Crystal & Symmetry & Case & Theory & Remark & Result \\
\hline
monoclinic V$_2$O$_5$(001)/cubic SrTe(100) stack & - & - & ML-r²SCAN+rVV10 with HSE06 band edges & - & band offset VBM(V$_2$O$_5$) − VBM(SrTe) -2.5 eV \\
BePdSe2 & P42/mmc & Mg on Se's site, in the growth that favours it most & ML-r²SCAN with HSE06 band edges & further charges may be stable & defect formation energy E^f for a mid-gap Fermi level 3.1 eV \\
Zr$_2$MoAl$_3$ & R$\bar{3}$m & - & ML-DFT (r2SCAN) & - & predicted electronic band gap 0.0 eV \\
AgKGa$_2$Se$_4$ & I$\bar{4}$ & selenium self-interstitial (Se$_{i}$), under the most favorable growth conditions for the defect & ML-r²SCAN with HSE06 band edges & further charges may be stable & defect formation energy E^f for a mid-gap Fermi level 1.0 eV \\
Fe$_{55}$Co$_{37}$Zr$_8$ glass & - & - & ML-DFT (r2SCAN) & a learned potential made the glass; the modulus is about 15% above a fully relaxed glass's & modulus of elasticity 147 GPa \\
amorphous B$_{86}$H$_{14}$ (mass density 2.134 g cm⁻³) & - & - & ML-r²SCAN+rVV10 & a learned potential made the glass & energy of formation ΔE$_f$ 0.2 eV per atom \\
Ti$_3$C$_2$Cl$_2$/1L-ZrSe$_3$ & - & - & ML-r²SCAN+rVV10 & - & rigid work of separation 0.3 J/m² \\
InP/In$_{0.125}$Al$_{0.4375}$Ga$_{0.4375}$N heterojunction, coherently strained to (10$\bar{1}$0)-oriented GaN & - & - & ML-HSE06 + SOC & this method failed a lab check & band offset VBM(InP) − VBM(In$_{0.125}$Al$_{0.4375}$Ga$_{0.4375}$N) 0.8 eV \\
amorphous Ge$_{34}$H$_{37}$C$_{29}$ (mass density 2.101 g cm⁻³) & - & - & ML-r²SCAN+rVV10 & a learned potential made the glass & energy of formation ΔE$_f$ 0.2 eV per atom \\
FeCoCuNi$_2$Ir$_2$W & P2/m & - & ML-DFT (r2SCAN) & - & unscreened plasma frequency 3.6 eV \\
CaNiO$_2$ & I4$_1$/amd & - & ML-hybrid DFT (HSE06) & - & ε$_∞$ 4.2 \\
Dy$_2$O$_2$(CO$_3$) & Cmcm & - & ML-PBE0 & without LO-TO splitting & ω$_{max}$(Γ) 1663 cm⁻¹ \\
BaHg3Sc2Ru2O12 & Pn-3 & - & ML-r²SCAN+rVV10 & - & shear modulus G 78 GPa \\
Zn$_3$Ta$_4$O$_{13}$ & P$\bar{1}$ & (10$\bar{1}$)-oriented surface & ML-DFT (PBEsol) & - & IP 7.1 eV \\
Hf2TaIn & P4/mmm & - & ML-DFT (r2SCAN) & - & ΔH$_f$ -0.1 eV per atom \\
bilayer PbCl3 & - & - & ML-r²SCAN+rVV10 & this method failed a lab check & separation work 0.21 J/m² \\
KBaScWO$_6$ & F$\bar{4}$3m & (210)-oriented surface & ML-DFT (r2SCAN) & - & surface energy σ 1.2 J/m² \\
amorphous Zr66P16Si11Pt7 & - & - & ML-DFT (r2SCAN) & a learned potential made the glass & energy of formation ΔE$_f$ -0.8 eV per atom \\
GaAs/AlGaAs (Al content 25%) heterojunction, coherently strained to (001)-oriented GaP & - & - & ML-HSE06 + SOC & this method failed a lab check & band offset CBM(Al$_{0.25}$Ga$_{0.75}$As) − CBM(GaAs) 0.0 eV \\
amorphous 35.8Y$_2$O$_3$–35.8Al$_2$O$_3$–17La$_2$O$_3$–11.3SiO$_2$ (mol%) & - & - & an ML model of a learned potential & - & density 4.5 g/cm³ \\
trigonal Ti$_2$O(0001)/cubic ZnS(100) interface, lattice match 2 & - & - & ML-r²SCAN+rVV10 with HSE06 band edges & this method failed a lab check & n-type Schottky barrier 1.4 eV \\
HfXe$_{15}$N$_{16}$H$_{16}$O$_{48}$Se$_{32}$ & Cm & - & ML-hybrid DFT (HSE06) & - & predicted electronic band gap 2.5 eV \\
ZrRu3Si2 & P21/m & (210) surface & ML-DFT (r2SCAN) & - & electron work function 4.6 eV \\
Mn3VGa3Co12Rh8 & P-3m1 & - & ML-DFT (r2SCAN) & - & ΔH$_f$ -0.2 eV per atom \\
AuLu–a-HfO$_2$ interface & - & - & ML-DFT (r2SCAN) & a learned potential made the glass; this method failed a lab check & eWF 3.4 eV \\
P63/mmc Co(0001) on R-3m Bi2Se3(0001) & - & - & ML-r²SCAN+rVV10 with HSE06 band edges & this method failed a lab check & n-type Schottky barrier -0.8 eV \\
tetragonal CuMnAs(001)/tetragonal Cu$_2$ZnSnSe$_4$(100) interface & - & - & ML-r²SCAN+rVV10 with HSE06 band edges & this method failed a lab check & n-type Schottky barrier 0.2 eV \\
LuYAl2Se6 & P21/m & - & ML-DFT (r2SCAN) & - & ΔH$_f$ -1.5 eV per atom \\
NaGaGeS$_4$ & I$\bar{4}$ & - & ML-DFT (r2SCAN) & - & ion-clamped dielectric constant (r²SCAN) 4.5 \\
rhombohedral ZnPdF$_6$(01$\bar{1}$2)/hexagonal WSe$_2$(0001) stack & - & - & ML-r²SCAN+rVV10 with HSE06 band edges & - & band offset VBM(ZnPdF$_6$) − VBM(WSe$_2$) -3.3 eV \\
Ag$_2$CuSbS$_4$ & I$\bar{4}$ & - & ML-r²SCAN+rVV10 & - & predicted electronic band gap 0.2 eV \\
amorphous Mg63Si37 oxynitride with 21% N & - & - & an ML model of a learned potential & - & density 2.8 g/cm³ \\